Neither calculated nor measured, every value below is a machine-learned model's estimate of what the named method would find. Some random noise has been added.

If surrogate HSE06 is used for a nearest-neighbor B_La–Sb_O pair in hexagonal La2O3, the resulting binding energy (positive if they attract) (between neutral defects) is about 2.2 eV.
What does surrogate r2SCAN give for the energy of segregation (dopant at the optimal interface site minus dopant in the semiconductor) of the Bi-on-Si substitution at the HfN (rock salt)/Si(001) interface (remark: an idealized interface)? about -0.2 eV.
Turning to the Ti_i–S_i center in C (Fd-3m, cubic), the surrogate HSE06 Eb (positive means attraction) for neutral defects amounts to 5.7 eV.
Method: surrogate HSE06; property: E_bind (energy cost of separating the pair) for neutral pair from neutral constituents; structure: an Au_i-Si_O pair in monoclinic hafnia; value: 1.9 eV.
The entry for the F interstitial located at the Si(110)/CaGe (CrB type) boundary (remark: an idealized interface) records the surrogate r2SCAN bulk-to-interface transfer energy (dopant energy at the best interface site minus that in the semiconductor) as about -3.7 eV.
Estimated relaxed separation energy per unit area for AgMg(110) bonded to MoB(112) (α-MoB type) with 10.4 atoms/nm² of H in between (remark: this method has passed no lab check, and failed one on pairs that react) (surrogate r2SCAN+rVV10): about 1.7 J m-2.
This section concerns a single Cu interstitial at the interface between YRh and Si(001) (remark: an idealized interface), whose segregation energy (dopant energy at the best interface site minus that inside the semiconductor) in surrogate r2SCAN is -2.3 eV.
What does surrogate HSE06 give for the sequential binding energy (energy with which the preformed neutral cluster holds one further neutral interstitial) of diamond-cubic germanium (Fd-3m) containing a single Li interstitial attached to a vacancy with one Te on neighbouring lattice sites? 1.3 eV.
The surrogate HSE06 value of the binding energy (positive if they attract) (between neutral defects) for the complex formed by Cr at an interstitial site and C on the N site (Cr_i–C_N) in β-Si3N4 (P6_3/m, No. 176) is 4.4 eV.
Using surrogate HSE06, we find that the pairing energy (neutral pair from neutral constituents, energy released on pairing) for a nearest-neighbor Na_Si–H_i pair in zinc-blende Si0.5Ge0.5 (F-43m, alloy with ordered site occupancy) is 1.8 eV.
Estimated binding energy (isolated defects minus complex) for neutral pair from neutral constituents for F on O's site next to interstitial Cl in wurtzite ZnO (P63mc) (surrogate HSE06): 3.7 eV.
The value we adopt for the surrogate HSE06 E_bind (energy cost of separating the pair) for neutral defects of a Li–W defect pair (Li_i–W_Zn) in zinc-blende ZnS (F-43m, No. 216) is 1.1 eV.
For an overlayer of Tl(0001) on CoSi(001) (FeSi type) with Si at an areal density of 7.3 nm^-2 at the buried interface (remark: this method has passed no lab check, and failed one on pairs that react), the relaxed adhesion energy (work per area to split the interface, minimized over which surface keeps the impurity) expected from surrogate r2SCAN+rVV10 is 1.22 J m-2.
Applied to Li_i–Mn_Si in diamond cubic silicon, surrogate HSE06 gives the binding energy (positive if they attract) (between neutral defects) as 1.7 eV.
At the surrogate r2SCAN level, the interfacial segregation energy (energy at the preferred interface site, taking the semiconductor interior as zero) for a single Te atom replacing Si at the boundary between Si(110) and a film of Ni3Ge (remark: an idealized interface) is about -1.41 eV.
